Estimated by a model fitted to DFT

Q: What does surrogate r2SCAN+rVV10 give for Cmcm YGe(001) on Fm-3m ThN(111)?
A: The interfacial work of separation is 1.87 J m-2.

Task: estimate the surrogate r2SCAN+rVV10 result for I-4 Cu2ZnGeTe4(100) on F-43m CdSe(100).
Answer: interfacial work of separation 1.55 J m-2

Task: estimate the surrogate r2SCAN+rVV10 result for a PtSn(10-10) [P63/mmc]/MgRh2O4(111) [Fd-3m] stack (remark: this method failed a lab check: work of separation).
Answer: interfacial work of separation 2.45 J m-2

Task: estimate the surrogate r2SCAN+rVV10 result for a RbGeI3(110) [Pm-3m]/ScNiSb(110) [F-43m] stack.
Answer: interfacial work of separation 1.27 J m-2

Task: estimate the surrogate r2SCAN+rVV10 result for a V(100) [Im-3m]/RbLaS2(10-14) [R-3m] stack (remark: this method failed a lab check: work of separation).
Answer: interfacial work of separation 1.16 J m-2

Task: estimate the surrogate r2SCAN+rVV10 result for Cu3Au(111) on ThO2(110) (fluorite structure) (remark: this method failed a lab check: a work of adhesion's change between two substrates).
Answer: interfacial work of separation 1.03 J m-2

Q: What does surrogate r2SCAN+rVV10 give for a Nb6C5(11-1) [C2/m]/Ta2C(0001) [P-3m1] stack?
A: The interfacial work of separation is 4.25 J m-2.

Q: What does surrogate r2SCAN+rVV10 give for a Lu(0001) [P63/mmc]/CoPt(101) [P4/mmm] stack?
A: The interfacial work of separation is 4.29 J m-2.

Q: What does surrogate r2SCAN+rVV10 give for the Cd(0001)/CuAl2-structured Ta2Si(101) interface (remark: this method has passed no lab check, and failed one on pairs that react)?
A: The interfacial work of separation is 2.06 J m-2.

Task: estimate the surrogate r2SCAN+rVV10 result for a SrWO4(101) [I41/a]/Sr2Sn(101) [Pnma] stack.
Answer: interfacial work of separation 1.33 J m-2

Q: What does surrogate r2SCAN+rVV10 give for Pm-3n Mo3Si(100) on Fm-3m ThO2(111) (remark: this method failed a lab check: work of separation)?
A: The interfacial work of separation is 1.23 J m-2.

Q: What does surrogate r2SCAN+rVV10 give for a Sr2Si(001) [Pnma]/PbTiO3(100) [P4mm] stack?
A: The interfacial work of separation is 1.67 J m-2.

Task: estimate the surrogate r2SCAN+rVV10 result for a ThTe(110) [Pm-3m]/PdHg(110) [P4/mmm] stack.
Answer: interfacial work of separation 1.88 J m-2

Q: What does surrogate r2SCAN+rVV10 give for a TiSi2(001) [Fddd]/MoS2(0001) [R3m] stack (remark: this method failed a lab check: work of separation)?
A: The interfacial work of separation is 0.68 J m-2.

Q: What does surrogate r2SCAN+rVV10 give for the Be(0001)/bismite-structured Bi2O3(−101) interface (remark: this method failed a lab check: a work of adhesion's change between two substrates)?
A: The interfacial work of separation is 1.53 J m-2.

Q: What does surrogate r2SCAN+rVV10 give for a TiAl3(112) [I4/mmm]/CoGe(100) [C2/m] stack?
A: The interfacial work of separation is 3.1 J m-2.

Q: What does surrogate r2SCAN+rVV10 give for P-3m1 SrMg2Bi2(0001) on C2/m As2Te3(001)?
A: The interfacial work of separation is 0.47 J m-2.

Task: estimate the surrogate r2SCAN+rVV10 result for an InN(0001)B [P63mc]/InSe(0001) [R3m] stack.
Answer: interfacial work of separation 0.37 J m-2

Q: What does surrogate r2SCAN+rVV10 give for I41md TaAs(103) on P63/mmc MnAs(10-10)?
A: The interfacial work of separation is 1.28 J m-2.

Task: estimate the surrogate r2SCAN+rVV10 result for a SrSb2O6(11-20) [P-31m]/PbF2(111) [Fm-3m] stack.
Answer: interfacial work of separation 1.2 J m-2

Task: estimate the surrogate r2SCAN+rVV10 result for a Li2O(111) [Fm-3m]/CdS(0001)B [P63mc] stack.
Answer: interfacial work of separation 0.74 J m-2

Q: What does surrogate r2SCAN+rVV10 give for a Pd2Si(11-21) [P-62m]/Ru(0001) [P63/mmc] stack?
A: The interfacial work of separation is 4.21 J m-2.

Q: What does surrogate r2SCAN+rVV10 give for I-4 ZnIn2Se4(100) on Amm2 BaTiO3(100)?
A: The interfacial work of separation is 0.31 J m-2.

Task: estimate the surrogate r2SCAN+rVV10 result for a BaAg2(011) [Imma]/SrCuAs(10-10) [P63/mmc] stack (remark: this method failed a lab check: work of separation).
Answer: interfacial work of separation 0.85 J m-2